* LaAgSeSO8 (P-1): ML-r²SCAN electronic permittivity by r2SCAN 3.13
* strontium hafnium bismuth carbide (SrHfBiC) (P63/mmc, No. 194): ML-GGA-PBEsol resistivity at 300 K 18.4 μΩ cm
* indium ruthenium fluoride (InRuF6) (R-3, No. 148): ML-r²SCAN hole mass 19.1 m_e
* amorphous Ti37Ir29Hf11N23: ML-r²SCAN (remark: a learned potential made the glass; the modulus is about 15% above a fully relaxed glass's) Young's modulus 168 GPa
* Ca2Co3Ge4Ir4Pt3 (P3m1, No. 156): ML-r²SCAN bulk modulus 149 GPa
* CuAlBVO6 (Cc): ML-HSE predicted band gap 2.08 eV
* magnesium gallium titanium oxide (MgGa2TiO6) (P2/c, No. 13), (210) surface: ML-r²SCAN surface energy 1.22 J/m²
* Ag(001) in contact with Li-terminated LiAlO2(101) (γ-LiAlO2 type): ML-r²SCAN+rVV10 (remark: this method failed a lab check) work of separation 0.55 J/m²
* thallium iron chloride (Tl3Fe2Cl8) (P-1, No. 2): ML-HSE predicted band gap 0.14 eV
* Cu3Au(110) (Pm-3m) grown on MoC(10-10) (P-6m2): ML-r²SCAN+rVV10 (remark: this method failed a lab check) work of separation 3.37 J/m²
* amorphous Si95P5 oxynitride with 13% N: ML-r²SCAN+rVV10 (remark: a learned potential made the glass) Young's modulus 86 GPa
* Sr5Ge3 on ZnS(110): ML-r²SCAN with HSE06 band edges (remark: this method failed a lab check) electron barrier 1.00 eV